Machine-learning estimates for real and hypothetical materials (not calculations):

[ML-DFT (r2SCAN)] CoBiSi metallic glass (atomic ratio Co:Bi:Si = 61:15:24) (remark: a learned potential made the glass; the modulus is about 15% above a fully relaxed glass's): Young's modulus = 108 GPa
[ML-r2SCAN+rVV10] a-Zn19.5Sn12.4Ge8O60.2 (remark: a learned potential made the glass): Young's modulus = 101 GPa
[ML-DFT (r2SCAN)] FeTaB metallic glass (atomic ratio Fe:Ta:B = 63:22:15) (remark: a learned potential made the glass; the modulus is about 15% above a fully relaxed glass's): Young's modulus = 167 GPa
[ML-r2SCAN+rVV10] a-Ti11.2Nb10.3Ta8.7O69.8 (remark: a learned potential made the glass): Young's modulus = 90 GPa
[ML-r2SCAN+rVV10] amorphous S57B43 oxynitride with 43% N (remark: a learned potential made the glass): Young's modulus = 65 GPa
[ML-r2SCAN+rVV10] Al₀.₅₂Hf₀.₃₁Si₀.₁₇Ox glass (remark: a learned potential made the glass): Young's modulus = 134 GPa
[ML-r2SCAN+rVV10] a-GeSiSe (atomic ratio Ge:Si:Se = 23:67:10) (remark: a learned potential made the glass): Young's modulus = 88 GPa
[ML-r2SCAN+rVV10] a-Pb42.7Bi5.8O51.5 (remark: a learned potential made the glass): Young's modulus = 30 GPa